Machine-learning estimates, not calculations

| Formula | Functional | Remark | Result |
|---|---|---|---|
| Y5Si3(0001)/Ta2GaC(0001) interface | ML-estimated r2SCAN+rVV10 | - | work per unit area to separate the interface into two free surfaces 3.82 J m⁻² |
| Pbam Ru5Si3(100) on Cmcm Ta3N5(001) | ML-estimated r2SCAN+rVV10 | this method failed a lab check: work of separation | work per unit area to separate the interface into two free surfaces 3.51 J m⁻² |
| Mo2N(001)/TaS2(0001) interface | ML-estimated r2SCAN+rVV10 | - | work per unit area to separate the interface into two free surfaces 2.1 J m⁻² |
| P63/mmc MgMoN2(0001) on P21/c SrBiO3(011) | ML-estimated r2SCAN+rVV10 | - | work per unit area to separate the interface into two free surfaces 3.4 J m⁻² |
| TiIr3(100)/Mg2SiO4(101) interface | ML-estimated r2SCAN+rVV10 | this method failed a lab check: work of separation | work per unit area to separate the interface into two free surfaces 1.91 J m⁻² |
| Cu(110)/TiSb2(110) interface | ML-estimated r2SCAN+rVV10 | - | work per unit area to separate the interface into two free surfaces 2.34 J m⁻² |
| Cmc21 Gd3GaO6(110) on Fm-3m LiBr(100) | ML-estimated r2SCAN+rVV10 | - | work per unit area to separate the interface into two free surfaces 0.53 J m⁻² |
| NdCd(110)/NiSb2(010) interface | ML-estimated r2SCAN+rVV10 | - | work per unit area to separate the interface into two free surfaces 2.22 J m⁻² |
| Al3Sc(111)/B-terminated NbB2(0001) (aluminium diboride type) | ML-estimated r2SCAN+rVV10 | this method has passed no lab check, and failed one on pairs that react | reversible work per unit area to separate the interface into two free surfaces 3.11 J m⁻² |
| Pd2Ge(10-10)/ZrGe2(010) interface | ML-estimated r2SCAN+rVV10 | - | work per unit area to separate the interface into two free surfaces 2.86 J m⁻² |
| SrMg(100)/NbRh3(100) interface | ML-estimated r2SCAN+rVV10 | - | work per unit area to separate the interface into two free surfaces 3.25 J m⁻² |
| Ru(0001)/trigonal SiO2(10-10) interface | ML-estimated r2SCAN+rVV10 | this method failed a lab check: work of separation | work per unit area to separate the interface into two free surfaces 2.7 J m⁻² |